Estimated by a model fitted to DFT

surrogate HSE06 gives a vacancy of O next to interstitial Co in HfZrO4 (Pc) (an ordered alloy) an E<sub>bind</sub> (isolated defects minus complex) for Fermi energy at mid-gap of 0.37 eV. ML-estimated HSE06 gives P on Si's site next to interstitial Ni in 4H-SiC (P63mc) an E<sub>bind</sub> (isolated defects minus complex) for Fermi energy at the valence band edge of -0.68 eV. ML-predicted HSE06 gives Mg<sub>Ga</sub>–Sn<sub>In</sub> in InGaZnO<sub>4</sub> (P2/m) (ordered alloy) an E<sub>bind</sub> (isolated defects minus complex) for neutral pair from neutral constituents of 2.91 eV. ML-predicted HSE06 predicts that N<sub>O</sub>–Sn<sub>Zr</sub> in monoclinic ZrO<sub>2</sub> (P2<sub>1</sub>/c) has an E<sub>bind</sub> (isolated defects minus complex) for (N<sub>O</sub>–Sn<sub>Zr</sub>)<sup>-1</sup> from N<sub>O</sub><sup>-1</sup> + Sn<sub>Zr</sub><sup>0</sup> of 0.3 eV. ML-predicted HSE06 gives Ge<sub>Zn</sub>–Mg<sub>Zn</sub> in ZnO an E<sub>bind</sub> (isolated defects minus complex) for (Ge<sub>Zn</sub>–Mg<sub>Zn</sub>)<sup>+1</sup> from Ge<sub>Zn</sub><sup>+1</sup> + Mg<sub>Zn</sub><sup>0</sup> of -0.01 eV. ML-estimated HSE06 gives P<sub>O</sub>–Ni<sub>i</sub> in α-Al<sub>2</sub>O<sub>3</sub> an E<sub>bind</sub> (isolated defects minus complex) for (P<sub>O</sub>–Ni<sub>i</sub>)<sup>+3</sup> from P<sub>O</sub><sup>+1</sup> + Ni<sub>i</sub><sup>+2</sup> of 0.44 eV. estimated HSE06 gives Cd<sub>Hf</sub>–Sr<sub>Hf</sub> in baddeleyite-type HfO<sub>2</sub> an E<sub>bind</sub> (isolated defects minus complex) for Fermi energy at mid-gap of -0.66 eV. estimated HSE06 gives Mn<sub>i</sub>–O<sub>i</sub> in zincblende SiGe (ordered alloy) an E<sub>bind</sub> (isolated defects minus complex) for (Mn<sub>i</sub>–O<sub>i</sub>)<sup>+1</sup> from Mn<sub>i</sub><sup>+1</sup> + O<sub>i</sub><sup>0</sup> of 0.62 eV. ML-HSE06 gives Re<sub>Ga</sub>–Ta<sub>Ga</sub> in CuAu-I ordered InGaAs<sub>2</sub> (ordered alloy) an E<sub>bind</sub> (isolated defects minus complex) for (Re<sub>Ga</sub>–Ta<sub>Ga</sub>)<sup>+2</sup> from Re<sub>Ga</sub><sup>+1</sup> + Ta<sub>Ga</sub><sup>+1</sup> of 0.16 eV. estimated HSE06 gives Cl<sub>O</sub>–Nb<sub>Ga</sub> in monoclinic Ga<sub>2</sub>O<sub>3</sub> an E<sub>bind</sub> (isolated defects minus complex) for Fermi energy at mid-gap of -1 eV. ML-predicted HSE06 gives Te<sub>O</sub>–H<sub>i</sub> in α-quartz SiO<sub>2</sub> (P3<sub>2</sub>21) an E<sub>bind</sub> (isolated defects minus complex) for Fermi energy at the valence band edge of -1.06 eV. ML-predicted HSE06 predicts that La<sub>B</sub>–Si<sub>N</sub> in hexagonal BN has an E<sub>bind</sub> (isolated defects minus complex) for (La<sub>B</sub>–Si<sub>N</sub>)<sup>+3</sup> from La<sub>B</sub><sup>+2</sup> + Si<sub>N</sub><sup>+1</sup> of 2.72 eV. estimated HSE06 gives Ag on Si's site next to Au on Si's site in diamond cubic Si (Fd-3m) an E<sub>bind</sub> (isolated defects minus complex) for Fermi energy at the valence band edge of 1.47 eV. ML-HSE06 predicts that As<sub>Ca</sub>–H<sub>i</sub> in CaF<sub>2</sub> (Fm-3m) has an E<sub>bind</sub> (isolated defects minus complex) for (As<sub>Ca</sub>–H<sub>i</sub>)<sup>-4</sup> from As<sub>Ca</sub><sup>-3</sup> + H<sub>i</sub><sup>-1</sup> of 0.22 eV. ML-estimated HSE06 predicts that Ge<sub>Ga</sub>–La<sub>Ga</sub> in GaN has an E<sub>bind</sub> (isolated defects minus complex) for Fermi energy at mid-gap of 0.11 eV. ML-estimated HSE06 predicts that Li<sub>Al</sub>–Na<sub>Al</sub> in AlN has an E<sub>bind</sub> (isolated defects minus complex) for (Li<sub>Al</sub>–Na<sub>Al</sub>)<sup>-1</sup> from Li<sub>Al</sub><sup>-1</sup> + Na<sub>Al</sub><sup>0</sup> of 0.98 eV.